A machine-learned model estimated all of the following values to approximate the stated functional; they are not calculations or measurements. Some random noise has been added.

System: one H atom in an interstitial position and one Hf atom in place of a host Ge atom side by side in GeO2 (P42/mnm); functional: ML-predicted HSE06; defect binding energy (pair and separate parts all uncharged, positive means bound): 1.1 eV.
Result for an overlayer of Cr(110) on bixbyite-type Y2O3(110) with B impurities at 7.6e14 cm⁻² at the buried interface (remark: this method failed a lab check: a work of adhesion's change between two substrates), ML-predicted r2SCAN+rVV10 level, work of separation (relaxed, with the impurity staying on whichever surface gives the lower energy): 1.8 J/m2.
For reference, the ML-predicted r2SCAN relaxed work of separation (cost per unit area of detaching the film, with the impurity on the more favourable face) for the Tl(0001)/W2C(111) (ζ-Fe2N structure) junction incorporating an amount of Mn equivalent to 1.21 ML (remark: not checked against measurements) is 2.08 J/m2.
For reference, the ML-predicted r2SCAN+rVV10 interfacial work of separation for the Nb(110)/Mo2C(111) (ζ-Fe2N structure) interface with Cl impurities at 6.1e14 cm⁻² (remark: this method has passed no lab check, and failed one on pairs that react) is about 1.1 J/m².
For reference, the ML-predicted r2SCAN segregation energy for interstitial H at the interface of Si(001) with an overlayer of ScGe (remark: an idealized interface) is -1.44 eV.
Next is monolayer MoSe2 containing substitutional Si on the Se site and an added Pd atom on top of the layer as nearest neighbours, where ML-predicted HSE06 puts the defect binding energy (pair and separate parts all uncharged, positive means bound) at about 2.2 eV.
Note that the ML-predicted r2SCAN+rVV10 relaxed work of separation for the W(110)/Ta2C(01-11) (anti-CdI2 structure) stack with 4.6e14 Ti atoms per square centimetre between the layers (remark: this method has passed no lab check, and failed one on pairs that react) is 3.64 J/m².
